Surrogate-model predictions for known or invented materials (not first-principles results)

ML-DFT (r2SCAN) run on amorphous SiO2/HfO2 stack with an oxide layer whose cations are 75% yttrium and 25% phosphorus (remark: a learned potential made the glass; this method failed a lab check; the HfO2 is largely crystalline) finished: ΔVt = -0.345 V
ML-DFT (r2SCAN) run on amorphous Ni64Nb30Si6 alloy (remark: a learned potential made the glass) finished: material density = 8.69 g/cm3
ML-DFT (r2SCAN) run on orthorhombic Cs2PdAs2 (space group Cmcm), (100) slab finished: surface energy γ = 0.22 J m-2
ML-r²SCAN+rVV10 run on Pnma ScAlO3(100) on P43212 Y2Ge2O7(001) (remark: this method failed a lab check) finished: work of separation (WoS) = 1.49 J m-2
ML-DFT (r2SCAN) run on monoclinic La2InRhO6 (space group P21/c) finished: directionally averaged lattice thermal conductivity κl at room temperature for a monoisotopic composition (Peierls–Boltzmann equation, r2SCAN) = 4.6 W/m-K
ML-DFT (r2SCAN) run on tetragonal Pd5AlP (space group P4/mmm) finished: modulus of rigidity (G) = 74 GPa
ML-DFT (r2SCAN) run on hexagonal IrAg5 (space group P-62m) finished: predicted bandgap energy = 0.00 eV
ML-r²SCAN+rVV10 with HSE06 band edges run on δ-NbN(100) on palmierite-type Sr3V2O8(01-12) (remark: this method failed a lab check) finished: n-type barrier height = 0.57 eV
ML-DFT (r2SCAN) run on monoclinic K6U3Fe10Te3O37 (space group Cc) finished: high-frequency dielectric constant = 4.72
ML-r²SCAN+rVV10 run on orthorhombic InSb2O6 (space group Pnnm) finished: incompressibility = 161 GPa
ML-r²SCAN+rVV10 run on amorphous Ta49Si30Zr16Al5 oxide (remark: a learned potential made the glass) finished: E = 83 GPa
ML-r²SCAN+rVV10 run on monoclinic C26H30O19 (space group C2) finished: incompressibility = 17.4 GPa
ML-r²SCAN+D3 run on a-S41Ge36As12Se11 (remark: a learned potential made the glass) finished: formation energy per atom (ΔEf) = -0.16 eV atom⁻¹
ML-DFT (r2SCAN) run on monoclinic Ba2DySbO6 (space group P21/c) (remark: without LO-TO splitting) finished: highest-frequency Γ mode without LO–TO splitting = 762 cm⁻¹
ML-r²SCAN+rVV10 run on Ta-terminated TaN(10−11) (tungsten carbide structure) covered by Pt(111) (remark: this method failed a lab check) finished: interfacial cleavage energy = 5.44 J m-2
ML-DFT (r2SCAN) run on amorphous Fe66Ti27Cu7 alloy (remark: a learned potential made the glass) finished: formation energy per atom (E_form) = 0.05 eV atom⁻¹
ML-DFT (r2SCAN) run on Nb3Co on amorphous HfO2 with 2 O/nm² between them (remark: a learned potential made the glass; this method failed a lab check) finished: metal gate effective work function = 3.89 eV
ML-DFT (r2SCAN) run on AuCu3 contact on InGaP2(001) finished: interfacial energy = 0.78 J m-2
ML-r²SCAN+rVV10 run on triclinic UC10O2N2H10Cl4 (space group P-1) finished: predicted bandgap energy = 2.35 eV
ML-DFT (r2SCAN) run on monoclinic Ba2Mg2Cd5Au3 (space group Cm) finished: modulus of rigidity (G) = 16.8 GPa
ML-r²SCAN+rVV10 run on two-layer VI2 (remark: this method failed a lab check) finished: reversible work of separation per unit interface area = 0.206 J m-2
ML-r²SCAN+rVV10 run on monoclinic K2Mg2SeS2 (space group C2/m) finished: electron band mass = 0.32 mₑ
ML-DFT (r2SCAN) run on Sr3MnN3 (space group P63/m), (0001) surface finished: workfunction = 2.62 eV
ML-r²SCAN+rVV10 run on orthorhombic CaTh3Nb3N2O4 (space group Cmmm) finished: modulus of rigidity (G) = 91 GPa
ML-r²SCAN+rVV10 with HSE06 band edges run on As(0001)/single-layer Bi2Te3 junction (remark: this method failed a lab check) finished: n-type barrier height = -0.57 eV
ML-r²SCAN+rVV10 run on amorphous Bi80Pb14Zn6 oxide (remark: a learned potential made the glass) finished: material density = 8.19 g/cm3
ML-DFT (r2SCAN) run on tetragonal Ti5CuTc4Ni7Pt5 (space group P4/mmm) finished: plasma frequency = 3.12 eV
ML-HSE06 with spin–orbit coupling run on AlAs0.9375Sb0.0625/InN on Ge(001) (remark: this method failed a lab check) finished: CBO (InN − AlAs0.9375Sb0.0625) = -1.09 eV
ML-DFT (r2SCAN) run on rhombohedral Sr2ZnRhO6 (space group R-3) finished: mh = 2.27 mₑ
ML-DFT (r2SCAN) run on tetragonal NbIn5Al (space group P4/mmm) finished: enthalpy of formation = 0.05 eV atom⁻¹
ML-DFT (r2SCAN) run on tetragonal Ir2B (space group I4/mcm), (411) slab finished: workfunction = 5.30 eV
ML-DFT (r2SCAN) run on Y3Si5 contact on GaSb(001) finished: interfacial energy = 0.24 J m-2